Rough figures, taken from calculations and perturbed at random.

In the approximate r2SCAN description of Ca_{Ga}–Zn_{Ga} in wurtzite GaN, the lowest calculated energy vs. the NN pair (charge -2, separation 4.5 Å) is -0.1 eV.
Within approximate r²SCAN+rVV10 with HSE06 band edges, the conduction band discontinuity ΔEc (positive if higher in ScAl3N4) for NiSi3P4 (101) covered by ScAl3N4 (010) [wurtzite (11-20)] comes to about 1.86 eV.
System: Ia-3 Lu2O3(110) on Pm-3m CsBr(110); functional: approximate r²SCAN+rVV10 with HSE06 band edges; valence band discontinuity ΔEv (positive if higher in Lu2O3): about 0.58 eV.
The approximate HSE06 data give the double donor level (+1/+2) above Ev for Mg_{Si}–P_{Si} in α-quartz SiO2 (remark: the host may rearrange around Mg_Si–P_Si(+2); the host may rearrange around Mg_Si–P_Si(+1)) as 0.38 eV.
The approximate r²SCAN+rVV10 result for the unrelaxed work of separation W_sep of monolayer GaSe on Pt3Sn(111) is 0.78 J m⁻².
The approximate r²SCAN+rVV10 with HSE06 band edges functional places the conduction band discontinuity ΔEc (positive if higher in Bi2Te2S) for a Bi2Te2S/MoO3 van der Waals heterostructure (remark: unreliable, as it has next to no gap) at 0.18 eV.
For reference, the approximate r2SCAN binding energy of the solute-vacancy pair (positive when bound) for vacancy-mediated gold diffusion on the iridium sublattice in fcc Ir (Fm-3m, No. 225) is 0.31 eV.
The short answer is that the approximate r2SCAN metastable transition level (+4/+5) above Ev for Lu_{Hf}–S_{O} in baddeleyite-type HfO2 (remark: the host may rearrange around Lu_Hf–S_O(+5); Lu_Hf–S_O(+5) may not be converged; a level of Lu_Hf–S_O may be missing) is about 1.1 eV.
